Estimated by a model fitted to DFT

AlAs (aluminum arsenide), Al-site Ge next to a F interstitial defect by estimated HSE06 (remark: shallow levels aren't counted) => transition level ε(2+/0) measured down from the CBM 1.94 eV
wurtzite GaN (space group P63mc), Ba on Ga's site next to F on N's site by ML-HSE06 (remark: shallow levels aren't counted) => transition level ε(+/-) measured down from the CBM 0.19 eV
cubic Sc2O3 (space group Ia-3, cubic), H interstitial defect next to a N interstitial defect by ML-estimated HSE06 (remark: shallow levels aren't counted) => transition level ε(2-/4-) measured down from the CBM 0.68 eV
BN (space group F-43m), Li on B's site next to O on N's site by ML-HSE06 (remark: shallow levels aren't counted) => donor ionization energy (+/0) 5.54 eV
beta-Ga2O3, Ga-site Ba next to a Ni interstitial defect by ML-estimated HSE06 (remark: shallow levels aren't counted) => transition level ε(0/-) measured down from the CBM 0.55 eV
2H-MoS2 (space group P63/mmc), N on S's site next to interstitial Fe by ML-predicted HSE06 (remark: shallow levels aren't counted) => donor ionization energy (+/0) 0.41 eV
GaP (gallium phosphide), Fe interstitial defect next to a vanadium interstitial defect by ML-HSE06 (remark: shallow levels aren't counted) => transition level ε(3+/2+) measured down from the CBM 2 eV
Si, N on a lattice site next to Ni on a lattice site by surrogate HSE06 (remark: shallow levels aren't counted) => transition level ε(0/-) measured down from the CBM 0.54 eV
tetragonal GeO2, Ge-site C next to a Be interstitial defect by ML-estimated HSE06 (remark: shallow levels aren't counted) => transition level ε(2+/0) measured down from the CBM 0.49 eV
ZnO (zinc oxide), Zn-site Cu next to O-site I by ML-HSE06 (remark: shallow levels aren't counted) => transition level ε(2+/+) measured down from the CBM 2.28 eV
monoclinic ZrO2 (space group P21/c), vacancy of O next to interstitial F by surrogate HSE06 (remark: shallow levels aren't counted) => transition level ε(0/-) measured down from the CBM 0.83 eV
ZnTe (zinc telluride), Zn-site Be next to Zn-site Sc by estimated HSE06 (remark: shallow levels aren't counted) => transition level ε(+/-) measured down from the CBM 0.25 eV
quartz (SiO2) (space group P3_221, trigonal), Si-site Al next to a Si-on-O antisite defect by estimated HSE06 (remark: shallow levels aren't counted) => transition level ε(4+/3+) measured down from the CBM 6.79 eV
cubic diamond (C), monovacancy next to a Na interstitial defect by surrogate HSE06 (remark: shallow levels aren't counted) => transition level ε(0/-) measured down from the CBM 2.86 eV
GaAs (gallium arsenide), Ga-site In next to a native As interstitial by surrogate HSE06 (remark: shallow levels aren't counted) => transition level ε(0/-) measured down from the CBM 0.39 eV
4H-SiC (space group P63mc), I on Si's site next to P on Si's site by ML-estimated HSE06 (remark: shallow levels aren't counted) => transition level ε(0/-) measured down from the CBM 0.34 eV